Crystal	Functional	Electron barrier [eV]
Re (0001)/Si2N2O (010) interface	ML-r2SCAN+rVV10 with HSE06 band edges	4.10
Ru(0001) on TiO2-ended BaTiO3(001) (cubic perovskite structure)	ML-r2SCAN+rVV10 with HSE06 band edges	0.16
Co(0001) on Ga2O3(100) (β-gallia structure)	ML-r2SCAN+rVV10 with HSE06 band edges	0.54
Rh (111)/LiYF4 (101) interface	ML-r2SCAN+rVV10 with HSE06 band edges	4.65
NiAl(110) on SrMoO4(001) (scheelite structure)	ML-r2SCAN+rVV10 with HSE06 band edges	0.76
K (110)/bixbyite-type In2O3 (110) interface	ML-r2SCAN+rVV10 with HSE06 band edges	-0.56
Ni (111)/LaOBr (001) interface	ML-r2SCAN+rVV10 with HSE06 band edges	1.44
Pt (001)/LaPO4 (010) interface	ML-r2SCAN+rVV10 with HSE06 band edges	4.53
Cr (110)/MgWO4 (010) interface	ML-r2SCAN+rVV10 with HSE06 band edges	0.54
V(110) on BeAl2O4(100) (olivine structure)	ML-r2SCAN+rVV10 with HSE06 band edges	4.19
Ga (010)/Y2SiO5 (−111) interface	ML-r2SCAN+rVV10 with HSE06 band edges	2.77
Pt(001) on KBr(001) (rock salt structure)	ML-r2SCAN+rVV10 with HSE06 band edges	2.69
CuPd (110)/polar orthorhombic hafnia-type HfO2 (100) interface	ML-r2SCAN+rVV10 with HSE06 band edges	2.21
V(110) on Nb2O5(111) (B-type pentoxide structure)	ML-r2SCAN+rVV10 with HSE06 band edges	0.27
Ir (111)/KMgF3 (110) interface	ML-r2SCAN+rVV10 with HSE06 band edges	4.09
Co(0001) on SiC(11−20) (4H structure)	ML-r2SCAN+rVV10 with HSE06 band edges	1.49
Pd (111)/YOF (0001) interface	ML-r2SCAN+rVV10 with HSE06 band edges	3.85
RuAl (110)/HfGeO4 (112) interface	ML-r2SCAN+rVV10 with HSE06 band edges	2.63
Zn(0001) on SnO(001) (litharge structure)	ML-r2SCAN+rVV10 with HSE06 band edges	-0.27
Rh (001)/Li2SiO3 (100) interface	ML-r2SCAN+rVV10 with HSE06 band edges	3.35
CuAu (101)/MgCO3 (10−14) interface	ML-r2SCAN+rVV10 with HSE06 band edges	3.09
Os (0001)/baddeleyite-type ZrO2 (001) interface	ML-r2SCAN+rVV10 with HSE06 band edges	1.71
Os (0001)/Ta2O5 (100) interface	ML-r2SCAN+rVV10 with HSE06 band edges	1.35
Os (0001)/SrF2 (111) interface	ML-r2SCAN+rVV10 with HSE06 band edges	3.80
W (110)/corundum-type In2O3 (0001) interface	ML-r2SCAN+rVV10 with HSE06 band edges	-0.72
Pd(001) on MgO(001) (rock salt structure)	ML-r2SCAN+rVV10 with HSE06 band edges	3.97
Os (0001)/Li2O (111) interface	ML-r2SCAN+rVV10 with HSE06 band edges	5.40
Os (0001)/CaO (001) interface	ML-r2SCAN+rVV10 with HSE06 band edges	3.05
Zn (0001)/BeO (10−10) interface	ML-r2SCAN+rVV10 with HSE06 band edges	4.86
Cu (111)/HfGeO4 (001) interface	ML-r2SCAN+rVV10 with HSE06 band edges	1.78
Nb(110) on MgF2(110) (rutile structure)	ML-r2SCAN+rVV10 with HSE06 band edges	2.53
Ni (111)/KBr (110) interface	ML-r2SCAN+rVV10 with HSE06 band edges	2.10